La3Ni2 in P4/mbm, tetragonal, vacancy-mediated lanthanum self-diffusion, path: the easiest by ML-r2SCAN on a learned potential's paths -> migration energy 0.3 eV
SrY3S4 in P63/mmc, hexagonal, vacancy-mediated strontium self-diffusion, path: the easiest by ML-r2SCAN+rVV10 on a learned potential's paths -> migration energy 1.1 eV
ordered SrHf0.25Zr0.75O3 in C2/m, monoclinic, vacancy-mediated strontium self-diffusion, ion charge: 2, path: the easiest by ML-r2SCAN on a learned potential's paths -> migration energy 3.0 eV
NaW3S7 in P1, triclinic, W_i migration, ion charge: 2, path: the easiest by ML-HSE06 on a learned potential's paths -> migration energy 1.0 eV